# Values estimated by a neural network for real and hypothetical materials

- SiO2 [#122], point defect F_O, in the growth that favours it most: ML-r2SCAN with HSE06 band edges (remark: further charges may be stable) formation energy with Fermi level in mid gap 1.1 eV
- Ti4Rh3Pt [#6]: ML-DFT (r2SCAN) plasma frequency 2.7 eV
- NdSI [Pca21], Cl on S's site: an ML model of the study of a defect (r2SCAN+rVV10, against HSE06's band edges) (remark: further charges may be stable) defect's formation energy in mid-gap, under the growth that favours it -0.6 eV
- a-Ba0.7Y0.3O1.15 gate dielectric on GaN: ML-r2SCAN with hybrid band edges (remark: a learned potential made the glass; this method failed a lab check) electron barrier 1.0 eV